Calculated results with some random noise added

bixbyite In2O3 [Ia-3], F_O-N_O complex | approximate HSE06 | association energy for F_O(+1) + N_O(+2) → F_O–N_O(+3): -0.7 eV
silicon, nearest-neighbor pair of a C_i interstitial and a Pt atom occupying a Si site | approximate HSE06 (remark: Pt_Si–C_i can rearrange into a lower defect) | binding energy for E_F pinned at the valence band's top: 1.33 eV
sinoite (Si2N2O), vacancy left by a missing Si atom directly beside an empty N lattice site | approximate HSE06 (remark: v_N–v_Si(-3) can rearrange into a lower defect; v_N–v_Si(-3) may not be converged; v_N–v_Si can rearrange into a lower defect; v_N can rearrange into a lower defect; the host may rearrange around v_Si(-2); v_Si can rearrange into a lower defect) | defect-pair binding energy for v_N(-1) + v_Si(-2) → v_N–v_Si(-3): 5.06 eV
β-Si3N4 [P63/m], C occupying one Si site in the first coordination shell of Hf substituting for Si | approximate HSE06 (remark: some electrons of C_Si–Hf_Si(-4) may be the host's own; C_Si–Hf_Si(-4) may not be converged; C_Si(-4) can rearrange into a lower defect; some electrons of C_Si(-4) may be the host's own; C_Si(-4) may not be converged; some electrons of Hf_Si(-2) may be the host's own) | binding energy for E_F pinned at the conduction band's bottom: 0.91 eV
HfZrO4 [Pc], La on Zr's site next to La on Zr's site, an ordered alloy | approximate HSE06 | binding energy (positive if they attract) (Fermi level at the conduction band's bottom): 0.07 eV
tetragonal SnO, F on O's site next to In on Sn's site | approximate HSE06 | pair binding energy at total charge 0: 0.66 eV
monoclinic HfO2, complex of S at a site normally held by O and one Sc atom in place of a host Hf atom at nearest-neighbour separation | approximate HSE06 (remark: a level of S_O–Sc_Hf may be missing) | binding energy in the neutral charge state: 1.38 eV
wurtzite GaN, Cd_Ga-Zn_Ga pair | approximate HSE06 | pair binding energy for a Fermi level at mid-gap: -0.47 eV
h-BN [P63/mmc], H_i defect next to N substituting for B | approximate HSE06 | binding energy with pair and constituents neutral: 2.67 eV
fluorite CaF2, vacancy on the F site beside Y substituting for Ca | approximate HSE06 | binding energy in the neutral charge state: 1.38 eV
monoclinic Ga2O3, Cl_O-Sn_Ga complex | approximate HSE06 | binding energy (positive if they attract) (Fermi level at mid-gap): -1.04 eV
monoclinic ZrO2 [P21/c], Ga on Zr's site next to Ti on Zr's site | approximate HSE06 | energy gain upon Ga_Zr(0) + Ti_Zr(0) → Ga_Zr–Ti_Zr(0): 0.21 eV
4H-SiC [P63mc], nearest-neighbour configuration of one As atom in place of a host Si atom and substitutional Cl on the C site | approximate HSE06 | binding energy (positive if they attract) (As_Si(+1) + Cl_C(0) → As_Si–Cl_C(+1)): 1.18 eV
α-quartz SiO2, Sn_Si-Zr_Si pair | approximate HSE06 (remark: the host may rearrange around Sn_Si–Zr_Si(-1)) | binding energy of the -1 complex: -0.66 eV
zinc-blende SiGe, Sn on Ge's site next to a vacancy of Si, an ordered alloy | approximate HSE06 (remark: Sn_Ge(0) can rearrange into a lower defect) | binding energy (attraction positive) for Sn_Ge(0) + v_Si(-1) → Sn_Ge–v_Si(-1): 0.86 eV
wurtzite ZnO, complex of Li substituting for Zn and the Zn vacancy | approximate HSE06 (remark: Li_Zn probably holds its hole too weakly here) | fixed-charge binding energy for Li_Zn(-1) + v_Zn(0) → Li_Zn–v_Zn(-1): 0.75 eV